Machine-learning estimates, not calculations

| Crystal | System | Theory | Binding energy (positive if they attract) (C_Hf(-4) + Na_i(+1) → C_Hf–Na_i(-3)) [eV] |
|---|---|---|---|
| monoclinic HfO2 | C on Hf's site next to interstitial Na | ML-predicted HSE06 | 2.57 |